A fitted model's guesses (not first-principles results):

Re (0001)/fluorite-structured CaF2 (111) by ML-r2SCAN+rVV10 (remark: this method failed a lab check) → work of separation 0.53 J/m²
TiN (001)/B-ended aluminium diboride-structured HfB2 (0001) by ML-r2SCAN+rVV10 (remark: this method failed a lab check) → work of separation 2.95 J/m²
Ni (111)/B-ended aluminium diboride-structured ScB2 (11−21) by ML-r2SCAN+rVV10 (remark: this method failed a lab check) → work of separation 4.65 J/m²
Sn (100)/V-ended A15-structured V3Si (001) by ML-r2SCAN+rVV10 (remark: this method failed a lab check) → work of separation 2.60 J/m²
Al (111)/FeSi-structured RhSi (001) by ML-r2SCAN+rVV10 (remark: this method failed a lab check) → work of separation 2.39 J/m²
Ga(010) on CaF2(110) (fluorite structure) by ML-r2SCAN+rVV10 (remark: this method failed a lab check) → work of separation 0.37 J/m²
CuAu (101)/B-ended aluminium diboride-structured ScB2 (11−21) by ML-r2SCAN+rVV10 (remark: this method failed a lab check) → work of separation 3.03 J/m²
Cu (111)/Ta-ended 211 MAX-structured Ta2AlC (0001) by ML-r2SCAN+rVV10 (remark: this method failed a lab check) → work of separation 4.43 J/m²
Pb (001)/GeO2 (110) (rutile type) by ML-r2SCAN+rVV10 (remark: this method failed a lab check) → work of separation 0.84 J/m²
NiAl (110)/scheelite-structured CaMoO4 (001) by ML-r2SCAN+rVV10 (remark: this method failed a lab check) → work of separation 0.63 J/m²
Be(0001) on AlF3(11−20) (rhombohedral trifluoride structure) by ML-r2SCAN+rVV10 (remark: this method failed a lab check) → work of separation 0.19 J/m²
Au (111)/MnP-structured PtSi (111) by ML-r2SCAN+rVV10 (remark: this method failed a lab check) → work of separation 2.25 J/m²
Bi (0001)/ζ-Fe2N-structured W2C (101) by ML-r2SCAN+rVV10 (remark: this method failed a lab check) → work of separation 1.67 J/m²
Ca (111)/TiO2-ended cubic perovskite-structured SrTiO3 (001) by ML-r2SCAN+rVV10 (remark: this method failed a lab check) → work of separation 2.39 J/m²
Al3Sc (111)/MoSi-ended A15-structured Mo3Si (001) by ML-r2SCAN+rVV10 (remark: this method failed a lab check) → work of separation 3.20 J/m²
Cu3Au(111) on Ta-ended Ta2B(001) (CuAl2 structure) by ML-r2SCAN+rVV10 (remark: this method failed a lab check) → work of separation 4.07 J/m²
Y (0001)/N-ended ε-Fe2N-structured Ta2N (0001) by ML-r2SCAN+rVV10 (remark: this method failed a lab check) → work of separation 3.99 J/m²
Au (001)/anti-CdI2-structured Nb2C (0001) by ML-r2SCAN+rVV10 (remark: this method failed a lab check) → work of separation 4.20 J/m²
Hf (0001)/rutile-structured RuO2 (100) by ML-r2SCAN+rVV10 (remark: this method failed a lab check) → work of separation 6.09 J/m²
Ni (111)/Mo-ended tungsten carbide-structured MoC (0001) by ML-r2SCAN+rVV10 (remark: this method failed a lab check) → work of separation 5.02 J/m²
Pb (001)/molybdite-structured MoO3 (100) by ML-r2SCAN+rVV10 (remark: this method failed a lab check) → work of separation 0.60 J/m²
Cu3Au (111)/rock salt-structured BaO (001) by ML-r2SCAN+rVV10 (remark: this method failed a lab check) → work of separation 0.83 J/m²
CuZn(110) on NaF(001) (rock salt structure) by ML-r2SCAN+rVV10 (remark: this method failed a lab check) → work of separation 0.32 J/m²
Na (110)/zircon-structured HfSiO4 (101) by ML-r2SCAN+rVV10 (remark: this method failed a lab check) → work of separation 1.07 J/m²